In at the Cu position in CuV₂O₆ (copper metavanadate) (space group C2/m, #12) was studied in ML-r²SCAN with HSE06 band edges (remark: further charges may be stable), where its ε(0/1+) − Ev equals 2.4 eV.

Within ML-DD-RSH-CAM, a H interstitial in Mg₃HgO₄ (space group Cmmm, #65) (remark: further charges may be stable) is found to have an ε(0/1+) − Ev of 3.2 eV.

Within ML-DFT-HSE06, Co at the Y position in YVO₄ (yttrium orthovanadate) (space group Cmcm, #63) (remark: further charges may be stable) is found to have an ε(0/1+) − Ev of 0.7 eV.

Within ML-r²SCAN with HSE06 band edges, Si at the Cu position in MgCuP (space group Pnma, #62) (remark: further charges may be stable) is found to have an ε(0/1+) − Ev of 0.5 eV.

Li at the Sr position in Sr₆Y₂Ga₄O₁₅ (space group C2, #5) was studied in ML-DFT-HSE06 (remark: further charges may be stable), where its ε(0/1+) − Ev equals 0.5 eV.

Within ML-r²SCAN with HSE06 band edges, Tm on Ca's site in Ca3GeO (space group Pnma) (remark: further charges may be stable; 4f levels left out) is found to have an ε(0/1+) − Ev of 0.7 eV.

Within ML-DFT-HSE06, Se at the Sb position in half-Heusler TmPtSb (remark: further charges may be stable; 4f levels left out) is found to have an ε(0/1+) − Ev of 0.6 eV.

Within ML-DFT-HSE06, F at the O position in Cd₃SiO₅ (tricadmium silicate) (space group P4/nmm, #129) (remark: further charges may be stable) is found to have an ε(0/1+) − Ev of 2.5 eV.

A B interstitial in InBP₂ (space group R3m, #160) was studied in ML-DFT-HSE06 (remark: further charges may be stable), where its ε(0/1+) − Ev equals 0.7 eV.

Within ML-DFT-HSE06, W at the Nb position in LuNbO₄ (lutetium niobate) (space group I4₁/a, #88) (remark: further charges may be stable) is found to have an ε(0/1+) − Ev of 3.9 eV.

A Hf vacancy in scheelite hafnium germanate was studied in ML-DFT-HSE06 (remark: further charges may be stable), where its ε(0/1+) − Ev equals 1.4 eV.

Within ML-DFT-HSE06, Sb on Sn's site in Ag2CdSnSe2S2 (space group Fmm2) (remark: further charges may be stable) is found to have an ε(0/1+) − Ev of 0.8 eV.

A Cr interstitial in AgCrS₂ (silver chromium disulfide) (space group P6₃/mmc, #194) was studied in ML-DFT-HSE06 (remark: further charges may be stable), where its ε(0/1+) − Ev equals 1.5 eV.

Within ML-DFT-HSE06, As on Cr's site in Ca2CrNbN4 (space group P2/m) (remark: further charges may be stable) is found to have an ε(0/1+) − Ev of 1.0 eV.

P at the O position in Sc₂O₃ (scandium oxide) (space group P-1, #2) was studied in ML-DD-RSH-CAM (remark: further charges may be stable), where its ε(0/1+) − Ev equals 3.8 eV.

Within ML-DD-RSH-CAM, Zn at the Li position in LiInSe₂ (lithium indium diselenide) (space group Pna2₁, #33) (remark: further charges may be stable) is found to have an ε(0/1+) − Ev of 3.2 eV.